the triclinic Si2Pt3(110) surface (space group P-1) was studied in ML-r2SCAN, where its adsorption energy of C by r2SCAN equals 3.25 eV. Within ML-r2SCAN+rVV10, orthorhombic Na7TlHg2Bi2Se10 (space group Imm2) (remark: without LO-TO splitting) is found to have a highest zone-center phonon of 216 cm-1. Within ML-r2SCAN with HSE06 band edges, trimolybdenum silicide on a 3C-SiC(100) substrate (remark: this method failed a lab check) is found to have an electron barrier of 0.51 eV. Within ML-r2SCAN, ZrPt4Ir3 (space group R-3m) is found to have an estimated band gap of 0.00 eV. Within ML-r2SCAN, HfZrOxNy glass (Hf:Zr = 94:6, O:N = 69:31) (remark: a learned potential made the glass) is found to have a static dielectric constant of 23.5. P63/mmc TaS2(0001) on P-4m2 Ga2AsP(100) [zincblende (110)] was studied in ML-r2SCAN+rVV10 (remark: this method failed a lab check), where its work of separation equals 0.37 J/m². Within ML-r2SCAN+rVV10, monoclinic GdZrO4 (space group C2/m) is found to have a bulk modulus of 162 GPa. The neutral oxygen vacancy (V_O) in orthorhombic Y2BiWO8 (space group Cmmm) (μ_O at the O-rich limit) was studied in ML-r2SCAN, where its formation energy equals 1.45 eV. The S–Bi antisite pair in cubic LiBiS2 (space group Fd-3m) (charge: 0) was studied in ML-r2SCAN, where its energy to exchange two nearby atoms equals 3.52 eV. the monoclinic AuVO4(11-1) surface (space group C2/c) (from the bulk band edges) was studied in ML-r2SCAN, where its ionization potential equals 7.81 eV. Within ML-r2SCAN, SnH2S (space group R3m) is found to have an electron effective mass of 0.36 m_e. Within ML-r2SCAN, orthorhombic ordered Hf0.25Zr0.75PdFe4 (space group Immm) is found to have an estimated band gap of 0.00 eV. Within ML-r2SCAN, niobium digermanide on a gallium phosphide (110) substrate is found to have an interface energy of 1.09 J/m². Within ML-HSE06, Si0.5Y0.3Mg0.2O1.65 glass (remark: a learned potential made the glass) is found to have an estimated gap with tail states of 5.64 eV. tetragonal BaZnAuTe3 (space group P4/nmm) was studied in ML-r2SCAN, where its formation energy equals -0.82 eV/atom. W0.28Sb0.27Te0.31S0.14 glass was studied in ML-r2SCAN+rVV10 (remark: a learned potential made the glass), where its formation energy equals -0.04 eV/atom.